We used a machine-learned model to estimate what the named method would give for every value below; these are not calculations or measurements. Some random noise has been added.

System: Pb(111) deposited over an amount of S equivalent to 1.00 ML on Pb-ended PbTiO3(100) (tetragonal perovskite structure) (remark: this method failed a lab check: a work of adhesion's change between two substrates); functional: ML-r2SCAN+rVV10; interfacial work of separation (both surfaces relaxed, impurity retained by the one that binds it more strongly): about 0.3 J/m2.
For Pd on the Sn sublattice as a nearest neighbour of an extra Li atom between lattice sites in litharge-type SnO, the neutral-pair binding energy at the ML-HSE06 level of theory is 2.5 eV.
Modelling an overlayer of Ni(001) on MgO(001) (rock salt structure) with Ti at a coverage of 1/3 ML at the buried interface (remark: not checked against measurements) with ML-r2SCAN, one finds that the relaxed work of separation (impurity left on the energetically preferred surface) is 0.7 J/m2.
System: the C_i defect held at a monovacancy with two Mg substituted in its first shell in germanium; functional: ML-HSE06; capture energy (drop in energy on adding one neutral interstitial to the neutral cluster): 3.64 eV.
